Approximate values from a learned model for possibly hypothetical materials (not simulated directly):

PdRu7Si8 [P-1]
functional: ML-r2SCAN meta-GGA
TD: 508 K

Al2Ca3Li2F14 [P312]
functional: ML-r2SCAN meta-GGA
TD: 488 K

ZnCuAs2 [Pmc21]
functional: ML-r2SCAN meta-GGA
TD: 278 K

MnMg3F8 [Cm]
functional: ML-r2SCAN+U
TD: 455 K

PbMgAg2Se4 [I-4]
functional: ML-r2SCAN+rVV10
TD: 145 K

AlN2O2 [P21/m]
functional: ML-r2SCAN+rVV10
TD: 545 K

CuBa2Sb2 [C2/m]
functional: ML-r2SCAN meta-GGA
TD: 214 K

Y3Pd2PtIn3 [P-62m]
functional: ML-r2SCAN meta-GGA
TD: 222 K

Pt6RhHg [Pmn2_1]
functional: ML-r2SCAN meta-GGA
TD: 228 K

Li2YBr3 [P-3m1]
functional: ML-r2SCAN meta-GGA
TD: 205 K

C6H4BrClO [P2_1/c]
functional: ML-r2SCAN+rVV10
TD: 246 K

Rh6Ni6Zn4SeN [P-62m]
functional: ML-r2SCAN meta-GGA
TD: 380 K

RuTbSr2N6 [P1]
functional: ML-r2SCAN meta-GGA
TD: 348 K

NiCuLa12Se10 [P-1]
functional: ML-r2SCAN+rVV10
TD: 245 K

In6CuRh5 [Pmmn]
functional: ML-r2SCAN+rVV10
TD: 287 K

Pt2ThNd2 [C2/m]
functional: ML-r2SCAN meta-GGA
TD: 152 K

Mg2Al9AgRh8 [R-3m]
functional: ML-r2SCAN meta-GGA
TD: 428 K

Pt2Mo2Ga2Ti5Mg [R3]
functional: ML-r2SCAN meta-GGA
TD: 398 K

NiYSi [Pnma]
functional: ML-r2SCAN meta-GGA
TD: 434 K

Nb2NaK3O6F2 [P-3m1]
functional: ML-r2SCAN meta-GGA
TD: 407 K

NbPd3S8 [C2/m]
functional: ML-r2SCAN+rVV10
TD: 273 K

Ca5MgNi4 [C2/m]
functional: ML-r2SCAN meta-GGA
TD: 252 K

BaLaBeNbO6 [P1]
functional: ML-r2SCAN meta-GGA
TD: 490 K

Y5ScN6 [C2/m]
functional: ML-r2SCAN meta-GGA
TD: 660 K

La2CuGe5Sb3 [P321]
functional: ML-r2SCAN meta-GGA
TD: 253 K

La3Pd2Cu [P21/m]
functional: ML-r2SCAN meta-GGA
TD: 158 K

Al2TiS5 [Cmcm]
functional: ML-r2SCAN meta-GGA
TD: 379 K

Cu2SiTe4 [Fd-3m]
functional: ML-r2SCAN meta-GGA
TD: 179 K

Sc4RhCu2Ti [R-3m]
functional: ML-r2SCAN meta-GGA
TD: 361 K

Mn2Pd2Rh4C [I4/mmm]
functional: ML-r2SCAN meta-GGA
TD: 403 K

TlYF6 [R-3]
functional: ML-r2SCAN meta-GGA
TD: 225 K

NiSb2Se4 [C2/m]
functional: ML-r2SCAN+rVV10
TD: 171 K